Machine-learning estimates, not calculations

When P63/mmc Re(10-10) on Pnma SnSe(100) is calculated with ML-r²SCAN+rVV10 (remark: this method failed a lab check: work of separation), the work per unit area to separate the interface into two free surfaces is 1.95 J/m^2. We ran ML-r²SCAN+rVV10 on cubic YMg(111) on hexagonal Hf2S(0001) and found that its work per unit area to separate the interface into two free surfaces is 2.68 J/m^2. When orthorhombic CrB(021) on cubic K2SiF6(111) is calculated with ML-r²SCAN+rVV10 (remark: this method failed a lab check: work of separation), the work per unit area to separate the interface into two free surfaces is 0.17 J/m^2. When α-Ti3SiC2(0001) on cubic SrF2(111) is calculated with ML-r²SCAN+rVV10 (remark: this method failed a lab check: work of separation), the work per unit area to separate the interface into two free surfaces is 0.96 J/m^2. When cubic ZrIr3(110) on hexagonal MoN(11-20) is calculated with ML-r²SCAN+rVV10, the work per unit area to separate the interface into two free surfaces is 4.57 J/m^2. When tetragonal VNi3(112) on columbite MgNb2O6(100) is calculated with ML-r²SCAN+rVV10 (remark: this method failed a lab check: work of separation), the work per unit area to separate the interface into two free surfaces is 1.21 J/m^2. We ran ML-r²SCAN+rVV10 on tetragonal TiAl3(101) on tetragonal V5Si3(100) and found that its work per unit area to separate the interface into two free surfaces is 3.63 J/m^2. We ran ML-r²SCAN+rVV10 on hexagonal NdGa2(10-11) on tetragonal ZrAl3(001) and found that its work per unit area to separate the interface into two free surfaces is 2.26 J/m^2. When tetragonal TaO2(110) on cubic LiZn(111) is calculated with ML-r²SCAN+rVV10, the work per unit area to separate the interface into two free surfaces is 1.31 J/m^2. When Cmcm Pd3Te2(010) on C2/m Sr2Ru3O10(10-1) is calculated with ML-r²SCAN+rVV10, the work per unit area to separate the interface into two free surfaces is 1.16 J/m^2. When orthorhombic Ir2Si(001) on wurtz-stannite Cu2CdSiSe4(010) is calculated with ML-r²SCAN+rVV10 (remark: this method failed a lab check: work of separation), the work per unit area to separate the interface into two free surfaces is 1.21 J/m^2. We ran ML-r²SCAN+rVV10 on hexagonal NbN(10-11) on cubic YMg(110) and found that its work per unit area to separate the interface into two free surfaces is 2.78 J/m^2. When I41/amd Mo2N(001) on I-42m Cu2HgSiTe4(001) is calculated with ML-r²SCAN+rVV10 (remark: this method failed a lab check: work of separation), the work per unit area to separate the interface into two free surfaces is 2.15 J/m^2. When CsCl-type YbIn(110) on cubic PdCu3(100) is calculated with ML-r²SCAN+rVV10, the work per unit area to separate the interface into two free surfaces is 3.06 J/m^2. We ran ML-r²SCAN+rVV10 on hexagonal Pd2Ge(10-10) on orthorhombic ZnGeN2(100) (remark: this method failed a lab check: work of separation) and found that its work per unit area to separate the interface into two free surfaces is 2.22 J/m^2. When cubic Cu3Au(111) on cementite-type Cr3C(010) is calculated with ML-r²SCAN+rVV10, the work per unit area to separate the interface into two free surfaces is 4.27 J/m^2. We ran ML-r²SCAN+rVV10 on Fm-3m LaTe(100) on P213 RhSi(110) and found that its work per unit area to separate the interface into two free surfaces is 1.86 J/m^2. When L12 HfIr3(100) on hexagonal Nb2GaC(0001) is calculated with ML-r²SCAN+rVV10, the work per unit area to separate the interface into two free surfaces is 6.77 J/m^2. When MAX-phase Zr2InN(0001) on cubic RuAl(111) is calculated with ML-r²SCAN+rVV10, the work per unit area to separate the interface into two free surfaces is 4.89 J/m^2. When Cu3Au-type PaIr3(110) on cubic Ge(100) is calculated with ML-r²SCAN+rVV10 (remark: this method failed a lab check: work of separation), the work per unit area to separate the interface into two free surfaces is 3.96 J/m^2. We ran ML-r²SCAN+rVV10 on CaCu5-type YCo5(0001) on cubic ScPd3(111) and found that its work per unit area to separate the interface into two free surfaces is 3.81 J/m^2. When P-3m1 BaMg2Bi2(0001) on Cmm2 V2MoO8(010) is calculated with ML-r²SCAN+rVV10, the work per unit area to separate the interface into two free surfaces is 1.66 J/m^2. We ran ML-r²SCAN+rVV10 on C2/m TaAs2(10-1) on Pm-3m TmAu(111) and found that its work per unit area to separate the interface into two free surfaces is 2.48 J/m^2. We ran ML-r²SCAN+rVV10 on Ni(111) on TiSi2(111) (C54 structure) (remark: this method has passed no lab check, and failed one on pairs that react) and found that its reversible work per unit area to separate the interface into two free surfaces is 3.89 J/m^2.